Estimated by a model fitted to DFT

4H-SiC, Ti_Si-Ti_Si complex by ML-HSE06 -> energy released by the reaction Ti_Si(0) + Ti_Si(0) → Ti_Si–Ti_Si(0) 0.11 eV
SiGe, ordered as zinc blende (the real alloy is random), complex of a Bi_Si substitution and substitutional W on the Ge sublattice by ML-HSE06 -> binding energy (positive if they attract) (Bi_Si(+1) + W_Ge(0) → Bi_Si–W_Ge(+1)) 0.73 eV
fluorite CaF2, nearest-neighbor pair of a Mn interstitial and a Zr_Ca substitution by ML-predicted HSE06 (remark: shallow levels aren't counted) -> depth of the +1/0 level below the CBM 1.8 eV
cubic Sc2O3 (Ia-3), 1NN complex of a single K interstitial with Al at a site normally held by Sc by ML-estimated HSE06 -> energy lowering upon pairing, Al_Sc(0) + K_i(+1) → Al_Sc–K_i(+1) 0.47 eV
α-Al2O3 (R-3c), substitutional Ta on the Al site as a nearest neighbour of an interstitial H atom by ML-estimated HSE06 -> binding energy with the Fermi level at the valence band's top -0.72 eV
wurtzite GaN (P63mc), nearest-neighbor pair of an extra, interstitial nitrogen atom and selenium substituting for nitrogen by ML-predicted HSE06 -> binding energy (positive if they attract) (Se_N(+1) + N_i(+3) → Se_N–N_i(+4)) -2.01 eV
bixbyite In2O3 (Ia-3), O-site F next to a vanadium interstitial by ML-estimated HSE06 -> binding energy (energy cost of separating the pair) for Fermi energy at mid-gap -1.03 eV
Hf0.5Zr0.5O2 in hafnia's polar orthorhombic form, with Hf and Zr in alternate (001) planes, F on O's site next to P on Hf's site by surrogate HSE06 -> energy released by the reaction F_O(-1) + P_Hf(-3) → F_O–P_Hf(-4) 1.22 eV
wurtzite AlN, Ta occupying one Al site adjacent to Se occupying one N site by ML-estimated HSE06 (remark: shallow levels aren't counted) -> transition level above valence band (0/-1) 4.88 eV
2H-WSe2 (P63/mmc), interstitial carbon beside a vacancy on the tungsten site by ML-HSE06 -> neutral binding energy 3.71 eV
diamond, Pt_C substitution next to Si replacing a C atom by estimated HSE06 (remark: shallow levels aren't counted) -> position of the +1/0 level above the VBM 1.51 eV
crystalline InGaZnO4, with Ga and Zn ordered in rows, first-neighbour pair formed by the Ca_Zn substitutional defect and one F atom in an interstitial position by estimated HSE06 (remark: shallow levels aren't counted) -> transition level above valence band (0/-1) 0.9 eV
ZrO2, interstitially diffusing In [+3], tetragonal by estimated r2SCAN -> energy barrier for diffusion (excluding formation) 1.77 eV
monoclinic HfO2, substitutional Se on the O sublattice next to an Y_Hf substitution by ML-estimated HSE06 -> binding energy (positive if they attract) (Se_O(0) + Y_Hf(-1) → Se_O–Y_Hf(-1)) 0.18 eV
rhombohedral LaAlO3 (R-3c), substitutional Br on the O site with the Fe interstitial as its nearest neighbour by surrogate HSE06 -> energy gain upon Br_O(+1) + Fe_i(+1) → Br_O–Fe_i(+2) 0.01 eV
wurtzite ZnO, As_O substitution paired with sodium substituting for zinc by surrogate HSE06 -> complex binding energy, As_O(+3) + Na_Zn(-1) + 3 h⁺ → As_O–Na_Zn(+5) 4.22 eV
tetragonal SrTiO3, Al_Sr-Li_Sr pair by ML-estimated HSE06 -> binding energy (positive if they attract) (Al_Sr(+1) + Li_Sr(0) + h⁺ → Al_Sr–Li_Sr(+2)) 0.18 eV
hexagonal La2O3 (P-3m1), Ta on La's site next to interstitial N by surrogate HSE06 -> binding energy (positive if they attract) (Ta_La(+2) + N_i(+3) → Ta_La–N_i(+5)) 0.26 eV
α-quartz SiO2 (P3221), one Fe atom in an interstitial position immediately neighbouring a vacant Si site by ML-estimated HSE06 -> E_B (neutral) 5.64 eV
c-BN, Ge_B-Na_B complex by ML-predicted HSE06 (remark: shallow levels aren't counted) -> transition level for 0/-1 relative to the VBM 1.6 eV
C-type Y2O3, La occupying one Y site and F at an interstitial site on neighbouring sites by estimated HSE06 -> stabilization energy of the pair in La_Y(0) + F_i(-1) → La_Y–F_i(-1) 0.22 eV
silicon, Ni interstitial carrying total charge +1 by estimated r2SCAN -> kinetic barrier to long-range diffusion 0.23 eV
c-BAs, nearest-neighbor pair of a Li atom at an interstitial site and Na on the B site by estimated HSE06 -> energy lowering upon pairing, Na_B(-2) + Li_i(+1) → Na_B–Li_i(-1) 1.61 eV
α-SnO (P4/nmm), complex of K at a Sn site and a Mn interstitial by surrogate HSE06 (remark: shallow levels aren't counted) -> thermodynamic +2/+1 level above the valence band 0.45 eV